Machine-learning estimates:

Task: estimate the ML model of the study of a defect (r²SCAN, against HSE06's band edges) result for Al on the Si site (Al_Si) in monoclinic Ra3Sc8Al6Si6O35F2 (space group C2, monoclinic) (remark: further charges may be stable).
Answer: defect formation energy for a midgap Fermi level, minimized over the allowed atomic chemical potentials 0.0 eV

Q: What does ML-hybrid DFT (HSE06) give for a (100) slab of tetragonal rubidium pentafluoroaluminate (space group P4/mmm, tetragonal) (from the bulk band edges)?
A: The ionisation energy is 7.1 eV.

Q: What does ML-r²SCAN with HSE06's shift give for amorphous gallium-germanium-tellurium-selenium (9 at.% Ga, 22 at.% Ge, 42 at.% Te and 27 at.% Se) (remark: a learned potential made the glass; this method failed a lab check)?
A: The estimated band gap energy by the Tauc method is 0.8 eV.

Q: What does ML-HSE06 on a learned potential's paths give for migration of the Ni vacancy in orthorhombic BiNi2O2(PO4) (space group Pmmn, orthorhombic) (ion charge: 2, path: the easiest)?
A: The diffusion barrier is 1.7 eV.

Task: estimate the ML-r²SCAN+U+rVV10 and HSE06 result for triclinic NiBi2Cl12 (space group P-1, triclinic).
Answer: ion-clamped dielectric constant 4.0

Task: estimate the ML-DFT (r2SCAN) result for amorphous SiO2/HfO2 with an oxide layer of 75% Be and 25% Rb (remark: a learned potential made the glass; this method failed a lab check; the HfO2 is largely crystalline).
Answer: change in threshold voltage -0.56 V

Q: What does ML-r²SCAN+rVV10 give for MgWO4 (010) covered by Au (110) (remark: this method failed a lab check)?
A: The work of separation is 0.6 J m⁻².

Task: estimate the ML-r²SCAN with hybrid band edges result for the a-Si0.7Y0.3O1.85/Si interface (remark: a learned potential made the glass; this method failed a lab check).
Answer: CBO (Si0.7Y0.3O1.85 relative to Si) 2.4 eV

Task: estimate the ML-DFT-LDA result for HfTh8Ti3C12 (space group P-3m1).
Answer: elastic shear modulus 89 GPa

Task: estimate the ML-r²SCAN+U result for Ca4CoIrAs2O12 (space group P-1) (remark: without LO-TO splitting).
Answer: highest Γ-point phonon frequency 759 cm-1

Task: estimate the ML-DFT (r2SCAN) result for cubic Ti2CoIr (space group Fm-3m, cubic).
Answer: estimated electronic band gap 0.0 eV

Q: What does ML-DFT (r2SCAN) give for a neutral O-site vacancy (V_O) in orthorhombic Ag2Mg2SiO5 (space group Ama2, orthorhombic) (O-rich)?
A: The E_f is 3.7 eV.

Q: What does ML-r²SCAN with HSE06 band edges give for Fe5Si3 on CdZnTe2(001) (remark: this method failed a lab check)?
A: The E_c − E_F at the interface is 0.8 eV.

Q: What does ML-DFT (r2SCAN) give for La3Si on an a-HfO2 substrate (remark: a learned potential made the glass)?
A: The ideal work of separation with unrelaxed surfaces is 3.1 J m⁻².

Task: estimate the ML-r²SCAN+rVV10 with HSE06 band edges result for a Ti5Se4 (100)/Cu2O (111) Schottky contact (remark: this method failed a lab check).
Answer: E_c − E_F at the interface 0.6 eV

Q: What does ML-r²SCAN+rVV10 give for B2Br3Cl3 (space group P63/m)?
A: The electron band mass is 2.7 mₑ.

Q: What does ML-r²SCAN+rVV10 give for RbSmO2 (0001) covered by Sb (0001) (remark: this method failed a lab check)?
A: The work of separation is 0.3 J m⁻².

Q: What does ML-DFT (r2SCAN) give for a neutral Rb-site vacancy (V_Rb) in RbOs2O6 β-pyrochlore (Rb-rich)?
A: The E_f is 3.8 eV.

Task: estimate the ML-r²SCAN+rVV10 with HSE06 band edges result for the TcP3 (100)/CdCN2 (11-20) heterointerface, coincidence cell 3.
Answer: valence band step from CdCN2 to TcP3 1.0 eV

Q: What does ML-DFT (r2SCAN) give for the (102) surface of Cu2SeSnS4 (space group I-42m)?
A: The r²SCAN adsorption energy of H2O is -0.7 eV.

Q: What does ML-DFT (r2SCAN) give for hexagonal BaRh2Al3 (space group P6/mmm, hexagonal)?
A: The room-temperature resistivity is 32 uOhm cm.

Q: What does ML-HSE06 + spin-orbit coupling give for the In0.3125Al0.5625Ga0.125N–In0.25Al0.75N heterointerface on a (0001) ZnO substrate (remark: this method failed a lab check)?
A: The valence band step from In0.25Al0.75N to In0.3125Al0.5625Ga0.125N is 0.2 eV.

Task: estimate the ML-r²SCAN+rVV10 with HSE06 band edges result for V (110)/Li2SiO3 (100).
Answer: E_c − E_F at the interface 2.0 eV

Q: What does ML-r²SCAN+rVV10 give for hexagonal Nb3VCoTe13 (space group P-6m2, hexagonal)?
A: The enthalpy of formation is -0.4 eV atom⁻¹.